According to ML-r2SCAN, amorphous C45Bi45La10 oxynitride with 52% N (remark: a learned potential made the glass) has a static k value of 22.2.
According to ML-r2SCAN, a-AlBOxNy (Al:B = 92:8, O:N = 29:71) (remark: a learned potential made the glass) has a static k value of 9.6.
According to ML-r2SCAN, a-In0.46Ti0.32Zn0.22O1.55 (remark: a learned potential made the glass) has a static k value of 19.4.
At the ML-r2SCAN level, a-GeSiOxNy (Ge:Si = 71:29, O:N = 53:47) (remark: a learned potential made the glass) shows a static k value of 8.5.
At the ML-r2SCAN level, Ag0.74Fe0.26 metallic glass (remark: a learned potential made the glass) shows a static k value of 17.4.
At the ML-r2SCAN level, a-Zr0.55Ta0.45O2.225 (remark: a learned potential made the glass) shows a static k value of 21.6.
According to ML-r2SCAN, amorphous Sb12Ga21Te67 (remark: a learned potential made the glass) has a static k value of 26.8.
According to ML-r2SCAN, a-Bi0.63Sn0.31B0.06O1.655 (remark: a learned potential made the glass) has a static k value of 21.9.
According to ML-r2SCAN, amorphous Al12Zr11Ta5.8Hf5.5O65.6 (remark: a learned potential made the glass) has a static k value of 16.9.
According to ML-r2SCAN, amorphous Ge34Ga15Se33P18 (remark: a learned potential made the glass) has a static k value of 18.1.
According to ML-r2SCAN, a-In0.6Sn0.15Si0.16Ga0.09O1.655 (remark: a learned potential made the glass) has a static k value of 13.5.
At the ML-r2SCAN level, amorphous Hf49La21Zr17Al13 oxynitride with 31% N (remark: a learned potential made the glass) shows a static k value of 22.5.
At the ML-r2SCAN level, amorphous Li55Pt25Ga20 oxide (remark: a learned potential made the glass) shows a static k value of 11.4.
According to ML-r2SCAN, amorphous Ti77Bi23 oxide (remark: a learned potential made the glass) has a static k value of 32.8.
At the ML-r2SCAN level, a-AlSiBOxNy (Al:Si:B = 52:40:8, O:N = 86:14) (remark: a learned potential made the glass) shows a static k value of 6.63.
At the ML-r2SCAN level, a-Y0.54C0.26H0.2 (1.937 g/cm3) (remark: a learned potential made the glass) shows a static k value of 15.9.
At the ML-r2SCAN level, a-La0.63In0.22Si0.1P0.05O1.6 (remark: a learned potential made the glass) shows a static k value of 20.5.
At the ML-r2SCAN level, amorphous Na67Si33 oxynitride with 34% N (remark: a learned potential made the glass) shows a static k value of 8.1.
According to ML-r2SCAN, a-Ge0.35Te0.4Se0.25 (remark: a learned potential made the glass) has a static k value of 18.4.
According to ML-r2SCAN, a-Ge0.23Sb0.21Te0.16Se0.4 (remark: a learned potential made the glass) has a static k value of 24.4.
According to ML-r2SCAN, a-Si0.53Ti0.28Al0.15Hf0.04O1.925 (remark: a learned potential made the glass) has a static k value of 7.35.
According to ML-r2SCAN, a-Sn0.15Ga0.11As0.23Te0.51 (remark: a learned potential made the glass) has a static k value of 30.4.
According to ML-r2SCAN, a-Sn0.52W0.26In0.22O2.15 (remark: a learned potential made the glass) has a static k value of 14.4.
At the ML-r2SCAN level, a-As0.05Se0.76S0.19 (remark: a learned potential made the glass) shows a static k value of 7.5.
At the ML-r2SCAN level, a-Sn0.05Sb0.1Se0.85 (remark: a learned potential made the glass) shows a static k value of 12.7.
At the ML-r2SCAN level, a-Al0.61Si0.2Zr0.19O1.695 (remark: a learned potential made the glass) shows a static k value of 9.7.
At the ML-r2SCAN level, amorphous Li83Y17 oxide (remark: a learned potential made the glass) shows a static k value of 10.7.
At the ML-r2SCAN level, amorphous Al58Y15Sr14La13 oxide (remark: a learned potential made the glass) shows a static k value of 12.6.
According to ML-r2SCAN, amorphous Cu44Hf33La23 oxide (remark: a learned potential made the glass) has a static k value of 19.3.
At the ML-r2SCAN level, a-La0.94Y0.06O1.5 (remark: a learned potential made the glass) shows a static k value of 26.0.
According to ML-r2SCAN, a-In0.1Ge0.19Sb0.18Se0.53 (remark: a learned potential made the glass) has a static k value of 21.7.
According to ML-r2SCAN, amorphous Si61Ba39 oxynitride with 50% N (remark: a learned potential made the glass) has a static k value of 11.8.